These calculated values have been blurred a little, so none is exact.

With exchange and correlation described by approximate r2SCAN, the (3+/2+) thermodynamic transition level above the valence band edge for a N(O)-Y(Hf) pair in monoclinic ordered Hf0.5Zr0.5O2 (Pc, ordered alloy) is about 0.58 eV.
Method: approximate r2SCAN with HSE06 band edges; property: hole injection barrier; structure: the Ti4P3/GaN (0001) metal-semiconductor junction (remark: this method failed its lab check); value: about 2.58 eV.
Applied to a bilayer with SnS on top of MoSeS (remark: this method failed a lab check: barrier for holes), approximate r2SCAN+rVV10 with HSE06 band edges gives the band offset VBM(MoSeS) − VBM(SnS) as -1.17 eV.
Evaluating the band offset VBM(ZrSSe) − VBM(ZrSeS) for ZrSeS on ZrSSe (remark: this method failed a lab check: barrier for holes) with approximate r2SCAN+rVV10 with HSE06 band edges gives -0.14 eV.
Note on a bilayer with PtTeS on top of PtTe2 (remark: unreliable, as it has next to no gap; this method failed a lab check: barrier for holes): band offset VBM(PtTe2) − VBM(PtTeS) with approximate r2SCAN+rVV10 with HSE06 band edges is 1.31 eV.
Entry for B for Si in plane 2 (site 1, with 4 Si as neighbours) at a contact of amorphous Ti0.50Si0.50 on Si, sample 22: approximate HSE06 + SOC E_seg relative to the bulk = about -0.91 eV.
Next is a Sc(Si)-Si(C) pair in 4H-silicon carbide (P63mc), where approximate HSE06 puts the metastable (3+/2+) thermodynamic transition level above the valence band edge at 1.0 eV.
With approximate r2SCAN, the E(impurity at interface) − E(impurity in bulk Si) for B substituting for Ge or Si at the Si/Si0.75Ge0.25(001) interface (1.66 × 10¹⁴ atoms per square centimeter) (remark: the alloy is an ordered stand-in) is about 0.0 eV.
The approximate r2SCAN+rVV10 with HSE06 band edges number for the band offset CBM(BaTiO3) − CBM(MgGeP2) of P4mm BaTiO3(100) on I-42d MgGeP2(001) is about -1.8 eV.
The (3-/4-) thermodynamic transition level above the valence band edge obtained with approximate HSE06 for a Ga(Si)-V(Si) pair in 4H-silicon carbide (remark: Ga_Si–v_Si(-4) may not be converged; Ga_Si–v_Si can rearrange into a lower defect) is about 2.9 eV.
The band offset CBM(InOCl) − CBM(WSi2N4) for InOCl on WSi2N4, according to approximate r2SCAN+rVV10 with HSE06 band edges, is about -1.21 eV.
